Machine-learning estimates for possibly hypothetical materials.

Compound; Space group; Case; Theory; Remark; E(+/0) - E_VBM [eV]
Ca3(PO4)2; R-3m; Y on Ca's site; ML-DD-RSH-CAM; further charges may be stable; 8.10
orthorhombic LaY2Ti3Cr3O15; Pbam; Al_Ti defect; ML-DD-RSH-CAM; further charges may be stable; 0.90
monoclinic ZnGeAsP; Cc; Rh_Zn defect; ML-r2SCAN with HSE06 band edges; further charges may be stable; 0.39
rhombohedral Li3TbTe3; R-3; Tb_Li defect; ML-HSE06; "further charges may be stable; 4f levels left out"; 2.23
orthorhombic NaLiY2F8; Cmcm; V_Y defect; ML-HSE06; further charges may be stable; 1.37
monoclinic ScIn3S6; P21/m; Ni_Sc defect; ML-r2SCAN with HSE06 band edges; further charges may be stable; 0.36
monoclinic Bi2(SO3)2(SO4); C2/c; F_O defect; ML-HSE06; further charges may be stable; 2.66
rhombohedral SrZrO3; R-3c; Zr_i defect; ML-HSE06; further charges may be stable; 4.82
SrMg2Bi2; P-3m1; Tb on Sr's site; ML-r2SCAN+rVV10 with HSE06 band edges; "further charges may be stable; 4f levels left out"; 1.11
KRhNpS3; P21/c; Fe on Rh's site; ML-r2SCAN+rVV10 with HSE06 band edges; further charges may be stable; 0.55
Cs5K2Na3P5H5; Amm2; Ba on Cs's site; ML-r2SCAN with HSE06 band edges; further charges may be stable; 1.88
cubic La5Sc2GaO12; Ia-3; V_Ga defect; ML-r2SCAN with HSE06 band edges; further charges may be stable; 1.07
monoclinic GaS; C2/m; N_S defect; ML-HSE06; further charges may be stable; 0.23
triclinic NaGaFe2AsS6; P-1; S_i defect; ML-r2SCAN with HSE06 band edges; further charges may be stable; 0.59
B1 MgO; -; Al_Mg defect; ML-r²SCAN; further charges may be stable; 6.41
CaB4Se7; Pmn21; Se on B's site; ML-r2SCAN with HSE06 band edges; further charges may be stable; 1.10